Estimates, from a fitted model

For each compound: ML-estimated hardness [GPa]; ML-estimated shear modulus [GPa]; ML-estimated bulk modulus [GPa]; ML-estimated room-temperature thermal conductivity [W/(m K)]
AsSb2O5: 2.28 19 26.2 1.8
Ta0.87Pt0.13: 7.4 90 237 13
SrHoCuS3: 2.88 34 63 1.6